ML-r²SCAN with HSE06 band edges predicts that Be substituting for B in tetragonal Au1 B1 S2 in I$\bar{4}$2d, #122 (remark: further charges may be stable) has a (0/-) defect level above the top of the valence band of 0.08 eV.
ML-r²SCAN with HSE06 band edges predicts that Al on Zn's site in ZnWO4 in P2/c (remark: further charges may be stable) has a (0/-) defect level above the top of the valence band of 4.30 eV.
ML-HSE06 gives N substituting for O in tetragonal O7 Sr3 Zr2 in I4/mmm, #139 (remark: further charges may be stable) a (0/-) defect level above the top of the valence band of 1.84 eV.
ML-r²SCAN with HSE06 band edges gives S substituting for F in tetragonal magnesium fluoride in P4$_{2}$/mnm, #136 (remark: further charges may be stable) a (0/-) defect level above the top of the valence band of 5.78 eV.
ML-HSE06 predicts that a missing Ag atom in monoclinic Ag1 Bi1 Ca1 S3 in P2$_{1}$/m, #11 (remark: further charges may be stable) has a (0/-) defect level above the top of the valence band of 0.01 eV.
ML-r²SCAN with HSE06 band edges gives a missing N atom in hexagonal lanthanum oxynitrate in P$\bar{6}$2m, #189 (remark: further charges may be stable) a (0/-) defect level above the top of the valence band of 2.72 eV.
ML-r²SCAN with HSE06 band edges predicts that V on Ti's site in Sr4Zr3TiO12 in P-1 (remark: further charges may be stable) has a (0/-) defect level above the top of the valence band of 3.19 eV.
ML-HSE06 gives a missing Cu atom in tetragonal Cu2 Ga1 In1 S4 in I$\bar{4}$2m, #121 (remark: further charges may be stable) a (0/-) defect level above the top of the valence band of 0.07 eV.
ML-r²SCAN with HSE06 band edges predicts that Sn substituting for P in tetragonal Ge2 P2 Sr1 in P4$_{2}$mc, #105 (remark: further charges may be stable) has a (0/-) defect level above the top of the valence band of 0.49 eV.
ML-r²SCAN+rVV10 with HSE06 band edges gives P substituting for Se in monoclinic zirconium triselenide in P2$_{1}$/m, #11 (remark: further charges may be stable) a (0/-) defect level above the top of the valence band of 0.47 eV.
ML-r2SCAN gives Mg substituting for Cd in monoclinic Cd1 Mn1 S8 Y4 in P2$_{1}$, #4 (remark: further charges may be stable) a (0/-) defect level above the top of the valence band of 2.56 eV.
ML-HSE06 gives Re vacancy in NaReSiO6 in P2/c (remark: further charges may be stable) a (0/-) defect level above the top of the valence band of 2.90 eV.
ML-r²SCAN with HSE06 band edges predicts that Zn substituting for Hf in tetragonal Hf2 N2 O1 in I4/mmm, #139 (remark: further charges may be stable) has a (0/-) defect level above the top of the valence band of 0.58 eV.
ML-DD-RSH-CAM predicts that O on Cd's site in Cd6Se4SO in C2/m (remark: further charges may be stable) has a (0/-) defect level above the top of the valence band of 1.35 eV.
ML-r²SCAN with HSE06 band edges gives Li on Mg's site in Mg2SbN3 in Cmc21 (remark: further charges may be stable) a (0/-) defect level above the top of the valence band of 1.06 eV.
ML-DD-RSH-CAM gives Ni substituting for Ge in triclinic sodium orthogermanate in P$\bar{1}$, #2 (remark: further charges may be stable) a (0/-) defect level above the top of the valence band of 3.71 eV.
ML-HSE06 predicts that Sc substituting for Zr in orthorhombic zirconia in Pbca, #61 (remark: further charges may be stable) has a (0/-) defect level above the top of the valence band of 0.73 eV.
ML-HSE06 gives Ca substituting for Pr in monoclinic Pr$_{2}$(HPO$_{3}$)$_{3}$·H$_{2}$O in P2$_{1}$/c, #14 (remark: further charges may be stable; 4f levels left out) a (0/-) defect level above the top of the valence band of 0.78 eV.
ML-r²SCAN with HSE06 band edges gives P substituting for Se in cubic Hg1 Rh2 Se4 in Fd$\bar{3}$m, #227 (remark: further charges may be stable) a (0/-) defect level above the top of the valence band of 0.29 eV.
ML-HSE06 predicts that the N self-interstitial in monoclinic Ba1 N4 Th1 W1 in P2$_{1}$/m, #11 (remark: further charges may be stable) has a (0/-) defect level above the top of the valence band of 1.86 eV.
ML-DD-RSH-CAM predicts that a missing Ba atom in monoclinic Ba1 Ga1 Sb3 in Cc, #9 (remark: further charges may be stable) has a (0/-) defect level above the top of the valence band of 0.07 eV.
ML-HSE06 gives F substituting for O in orthorhombic lanthanum rhodate (remark: further charges may be stable) a (0/-) defect level above the top of the valence band of 1.81 eV.
ML-PBE0 gives N substituting for O in zircon-type ZrSiO$_{4}$ (remark: further charges may be stable) a (0/-) defect level above the top of the valence band of 2.88 eV.
ML-r²SCAN with HSE06 band edges predicts that H in an interstitial position in alpha-aluminum arsenate (remark: further charges may be stable) has a (0/-) defect level above the top of the valence band of 4.36 eV.
ML-r²SCAN with HSE06 band edges gives Al substituting for S in gudmundite (FeSbS) (remark: further charges may be stable) a (0/-) defect level above the top of the valence band of 0.70 eV.
ML-r²SCAN with HSE06 band edges predicts that the N self-interstitial in tetragonal Ca2 N2 Zn1 in I4/mmm, #139 (remark: further charges may be stable) has a (0/-) defect level above the top of the valence band of 1.02 eV.
ML-HSE06 gives Al substituting for Ge in monoclinic Ba1 Ge1 S4 Si1 in P2$_{1}$/m, #11 (remark: further charges may be stable) a (0/-) defect level above the top of the valence band of 2.48 eV.
ML-r²SCAN+rVV10 with HSE06 band edges predicts that As substituting for Te in cubic Na1 Pr1 Te2 in Fd$\bar{3}$m, #227 (remark: further charges may be stable; 4f levels left out) has a (0/-) defect level above the top of the valence band of 0.41 eV.
ML-DD-RSH-CAM gives a missing F atom in monoclinic Co1 F8 Y2 in P2$_{1}$/c, #14 (remark: further charges may be stable) a (0/-) defect level above the top of the valence band of 7.52 eV.
ML-r²SCAN+rVV10 with HSE06 band edges predicts that a missing S atom in orthorhombic S16 W9 in Cmcm, #63 (remark: further charges may be stable) has a (0/-) defect level above the top of the valence band of 1.13 eV.
ML-r²SCAN with HSE06 band edges gives Al on Si's site in Y2SiO5 in C2/c (remark: further charges may be stable) a (0/-) defect level above the top of the valence band of 1.34 eV.
ML-r²SCAN with HSE06 band edges predicts that Sr substituting for Ag in hexagonal Ac1 Ag1 O2 in P6$_{3}$/mmc, #194 (remark: further charges may be stable) has a (0/-) defect level above the top of the valence band of 3.14 eV.